These calculated values have been blurred a little, so none is exact

1. monoclinic zirconium oxide in P21/c, substitutional Cl impurity at the O site next to a Zr vacancy: approximate HSE06 hybrid DFT (remark: Cl_O–v_Zr(+1) can rearrange into a lower defect; the host may rearrange around Cl_O–v_Zr(+1); Cl_O–v_Zr can rearrange into a lower defect) E(-/+) - E_VBM 0.8 eV
2. m-hafnium dioxide, substitutional Si impurity at the Hf site next to a substitutional Y impurity at the Hf site: approximate HSE06 hybrid DFT (remark: some electrons of Si_Hf–Y_Hf(-2) may be the host's own) E(2-/-) - E_VBM 4.88 eV